Estimates from a network trained on simulations for known or invented materials (not simulated directly):

ML-r²SCAN gives EuGdTaNbO8 (P1) a hole effective mass of 6.6 m0.
ML-r²SCAN predicts that BeZr(SO4)3 (R3c) has a hole effective mass of 10.2 m0.
ML-r²SCAN predicts that Zn2Cd2As2O9 (P21) has a hole effective mass of 5.3 m0.
ML-r²SCAN predicts that Gd2(CN2)NI (Cmmm) has a hole effective mass of 1.26 m0.
ML-r2SCAN+rVV10 gives CsLa4In2I9Cl6 (R3) a hole effective mass of 3.4 m0.
ML-r²SCAN predicts that Mg9Sc6WN14 (P4/nbm) has a hole effective mass of 0.62 m0.
ML-r²SCAN predicts that Rb4Mg3F10 (I4/mmm) has a hole effective mass of 9.6 m0.
ML-r²SCAN predicts that Nd6CoO13 (Cmm2) has a hole effective mass of 4.7 m0.
ML-r2SCAN+rVV10 predicts that C8H6BrClN2O3 (P-1) has a hole effective mass of 6.7 m0.
ML-r²SCAN predicts that AgBi2NbO6 (P2_1/c) has a hole effective mass of 2.51 m0.
ML-r2SCAN+U predicts that MgMnCr5Fe3O14 (I-4m2) has a hole effective mass of 9.1 m0.
ML-r²SCAN gives Cs2LiPO4 (P-31c) a hole effective mass of 7.5 m0.